Rough figures, taken from calculations and perturbed at random

Within approximate HSE06, Nb on Hf's site next to S on O's site in monoclinic HfO2 (remark: a level of Nb_Hf–S_O may be missing) is found to have a pair binding energy (Nb_Hf(0) + S_O(0) → Nb_Hf–S_O(0)) of 0.56 eV.